Estimated by a model fitted to DFT

hexagonal GaN, nearest-neighbour pair of interstitial H and substitutional As on the Ga site; ML-HSE06; binding energy (attraction positive) for As_Ga(0) + H_i(+1) → As_Ga–H_i(+1) 1.49 eV